Estimates, from a fitted model

Furthermore, Nb2TlBiS7 [P21/c] exhibits an ML-estimated smallest direct gap of 2.1 eV.